Surrogate-model predictions

{"compound": "cubic LuMg(110) on top of cubic YSe(100)", "method": "ML-estimated r²SCAN+rVV10", "work of separation per unit area [J/m^2]": 1.25}
{"compound": "Pm-3m ScPt(110) on P4/mmm PdHg(111)", "method": "ML-estimated r²SCAN+rVV10", "work of separation per unit area [J/m^2]": 2.7}
{"compound": "Na(110) on BaO-ended BaTiO3(001) (cubic perovskite structure)", "method": "ML-estimated r²SCAN+rVV10", "remark": "this method failed a lab check: a work of adhesion's change between two substrates", "interface separation energy [J/m^2]": 0.35}
{"compound": "R-3m Cs2O(0001) on P42/nmc HfO2(101)", "method": "ML-estimated r²SCAN+rVV10", "work of separation per unit area [J/m^2]": 0.45}
{"compound": "cubic Fe₃Si(110) on top of cubic CsPbBr₃(110)", "method": "ML-estimated r²SCAN+rVV10", "remark": "this method failed a lab check: work of separation", "work of separation per unit area [J/m^2]": 0.92}
{"compound": "tetragonal SrZnF₄(001) on top of rhombohedral NaYS₂(10-14)", "method": "ML-estimated r²SCAN+rVV10", "work of separation per unit area [J/m^2]": 1.05}
{"compound": "P63/mmc Tc(10-10) on Pm-3m Ti3InN(100)", "method": "ML-estimated r²SCAN+rVV10", "work of separation per unit area [J/m^2]": 4.24}
{"compound": "trigonal Ti₃O(10-10) on top of cubic Be₂C(111)", "method": "ML-estimated r²SCAN+rVV10", "remark": "this method failed a lab check: work of separation", "work of separation per unit area [J/m^2]": 2.27}
{"compound": "P63/mmc Ta3AlC2(0001) on P63/mmc K3Bi(0001)", "method": "ML-estimated r²SCAN+rVV10", "remark": "this method failed a lab check: work of separation", "work of separation per unit area [J/m^2]": 0.89}
{"compound": "P-4m2 InGaAs2(001) [zincblende (100)] on C2/c V2Se9(110)", "method": "ML-estimated r²SCAN+rVV10", "work of separation per unit area [J/m^2]": 0.67}
{"compound": "orthorhombic Cr₃C(010) on top of orthorhombic Nb₂C(100)", "method": "ML-estimated r²SCAN+rVV10", "work of separation per unit area [J/m^2]": 4.75}
{"compound": "Sr(001) on C-terminated Ti₃AlC(001)", "method": "ML-estimated r²SCAN+rVV10", "remark": "this method has passed no lab check, and failed one on pairs that react", "interface separation energy [J/m^2]": 1.44}